{"formula": "Ca₃LaZn₄", "sg": "P4/mmm", "xc": "ML-r2SCAN meta-GGA", "absorption cross section per particle volume (C_abs/V) for a small sphere immersed in water, 400 to 700 nm [μm²/μm³]": 29.1}